Q: What does ML-r2SCAN give for BGeLa4 [Pnma, No. 62]?
A: The predicted Eg is 0.00 eV.

Task: estimate the ML-r²SCAN with HSE06 band edges result for NiBi2 on Ge(001) (remark: this method failed a lab check).
Answer: Ec − EF at the interface 0.62 eV

Task: estimate the ML-r²SCAN+rVV10 result for C8H20I4P2Pb [P2_1/c, No. 14].
Answer: effective mass (holes) 0.65 mₑ

Q: What does ML-r2SCAN give for KLiGdF5 (potassium lithium gadolinium fluoride) [P2_1/c, No. 14] (remark: without LO-TO splitting)?
A: The highest phonon wavenumber at q = 0 (without LO–TO splitting) is 544 cm⁻¹.

Task: estimate the ML-r2SCAN result for the (001) surface of BiGeLaO6 [P312, No. 149].
Answer: surface formation energy 1.12 J m⁻²

Q: What does ML-r²SCAN+U and HSE06 give for Gd5Y9Lu10O36 [P-1]?
A: The high-frequency dielectric constant ε∞ is 3.74.

Q: What does ML-r²SCAN+rVV10 give for monolayer ZrNCl on Sb(01-12)?
A: The unrelaxed work of adhesion is 0.27 J m⁻².

Q: What does ML-r2SCAN give for Fe2GeS [P2_1, No. 4]?
A: The predicted Eg is 0.00 eV.

Task: estimate the ML-r²SCAN+rVV10 with HSE06 band edges result for the Pt3Si (10-1)/ZnGa2O4 (100) interface (remark: this method failed a lab check).
Answer: Ec − EF at the interface 1.03 eV

Q: What does ML-r2SCAN give for Sc5RhGa4 [P4/mmm]?
A: The Drude plasma frequency is 3.36 eV.

Q: What does ML-r²SCAN+U give for ZrV2O5 (zirconium vanadium oxide) [C2/c, No. 15]?
A: The ΔEf is -2.96 eV per atom.

Q: What does ML-HSE06 + SOC give for GaAs/In0.25Ga0.75As0.3125P0.6875 on In0.125Al0.875P(001) (remark: this method failed a lab check)?
A: The ΔEc (second layer relative to the first layer) is 0.10 eV.

Task: estimate the ML-r2SCAN result for amorphous La74W26 oxide (remark: a learned potential made the glass).
Answer: static relative permittivity εr 21.3

Q: What does ML-r²SCAN+rVV10 give for amorphous (HfO2)0.743(Ta2O5)0.143(SiO2)0.114 (remark: a learned potential made the glass)?
A: The formation energy is -3.46 eV per atom.

Task: estimate the ML-r2SCAN result for intermetallic Sr3Pt3Pd [Cmcm, No. 63].
Answer: ΔEf -0.84 eV per atom

Q: What does ML-r²SCAN+rVV10 with HSE06 band edges give for sulfur on the lithium site in BaLi2YS5 (barium lithium yttrium sulfide) [Ama2, No. 40] (remark: further charges may be stable)?
A: The transition level ε(0/−1) measured from the VBM is 0.93 eV.

Task: estimate the ML-r²SCAN with HSE06 band edges result for the palladium interstitial in orthorhombic dicalcium germanide (optimal growth conditions for forming the defect) (remark: further charges may be stable).
Answer: formation energy ΔEf with the Fermi level at the center of the bandgap 1.22 eV

Task: estimate the ML-r²SCAN+rVV10 with HSE06 band edges result for BaSnO3 (100) with a GdNbO4 (110) overlayer, fit 3 (remark: 4f levels left out).
Answer: ΔEv (film relative to the substrate) -0.25 eV

Task: estimate the ML-r2SCAN result for the (111) surface of FeSnAs (iron tin arsenide) [Fmmm, No. 69].
Answer: surface formation energy 0.56 J m⁻²

Q: What does ML-r²SCAN, quasi-harmonic to first order give for Ni19Ge12 [C2]?
A: The direction-averaged linear expansion coefficient αL(300 K) computed with the r2SCAN functional is 12.5 ×10⁻⁶ K⁻¹.

Q: What does ML-r2SCAN give for the (301) surface of Ti2Ta2Ir [I4/mmm]?
A: The work function is 4.48 eV.

Task: estimate the ML-r²SCAN+rVV10 with HSE06 band edges result for Pt3Sn (111) bonded to ZrO2 (−111) (baddeleyite type).
Answer: Ec − EF at the interface 2.02 eV

Q: What does ML-r2SCAN give for a largely disordered Ti3Ba gate electrode on HfO2 (remark: a learned potential made the glass)?
A: The unrelaxed W_sep is 3.42 J m⁻².

Task: estimate the ML-HSE06 result for Th2TiO6 (thorium titanium oxide) [P4/mnc, No. 128].
Answer: predicted Eg 4.71 eV